Estimates, from a fitted model

Columns: ML-estimated Debye characteristic temperature [kelvins]; ML-estimated Young's modulus [GPa]; ML-estimated thermal conductivity λ [W/m·K]
CaPdSi3: 383, 111, 27.4
BCoGe: 519, 233, 19.1
Ba3TlRhO6: 283, 108, 1.09
TaNi3Mo5: 402, 289, 17.8
LuZnIr4: 265, 234, 9.3
Ce3Mn4Ge6Cu2: 319, 127, 5.1
LuCdIn: 223, 100, 20.3
Dy2Mo3Ge4: 357, 198, 4.02
MgPd1.25Sb0.96P0.04: 263, 93, 21.6
Mn2CdLi: 285, 84, 17.9
Te0.0364Ir0.8736Se2: 247, 124, 3.85
ScAl2P: 528, 150, 31.6
TaSe1.08Te0.92: 168, 61, 5.3
HoZn1.98Au0.02: 282, 107, 20.3
SmNiSi2: 443, 180, 26.3
Ho2Ga6Ni3: 330, 147, 21.8
SbPbTe2: 165, 49.4, 0.78
Nb0.95Mo0.05: 274, 92, 36.9
TbSi4Au: 393, 150, 20.8
P6322 MnNb2.76V0.24S6: 359, 126, 3.25
lutetium sesquitelluride: 184, 58, 1.87
Hf5O2S: 318, 227, 7.8
In2CuTe5: 168, 37.4, 1.62
CePtIn3.81Zn0.19: 206, 95, 18.8